Ca₄PtO₆ (R3̄c), migration of the Ca vacancy, path: the easiest | ML-r²SCAN on a learned potential's paths | diffusion energy barrier: 1.34 eV
BiGeO₄ (I4̄m2), Biᵢ diffusion, ion charge: 4, path: the easiest | ML-HSE06 on a learned potential's paths | diffusion energy barrier: 0.75 eV
MgIr₄B₄ (P4₂/n), Bᵢ diffusion, path: the easiest | ML-r²SCAN on a learned potential's paths | diffusion energy barrier: 0.81 eV
TaFeGe (F-43m), Ge migration by the interstitial mechanism, path: the easiest | ML-r²SCAN on a learned potential's paths | diffusion energy barrier: 0.96 eV
YLuBrClO₂ (P1̄), migration of the Y vacancy, ion charge: 3, path: the easiest | ML-r²SCAN on a learned potential's paths | diffusion energy barrier: 2.36 eV
CuAs₂ (P2₁/c), migration of the As vacancy, ion charge: 2, path: the easiest | ML-r²SCAN+rVV10 on a learned potential's paths | diffusion energy barrier: 0.57 eV
cesium uranate (I4/mmm), migration of the O vacancy, ion charge: -2, path: the easiest | ML-r²SCAN on a learned potential's paths | diffusion energy barrier: 0.74 eV
Ca4AsNSe (I4mm), N migration by the vacancy mechanism, charge: -3, path: the easiest | ML-HSE06 on a learned potential's paths | diffusion energy barrier: 2.00 eV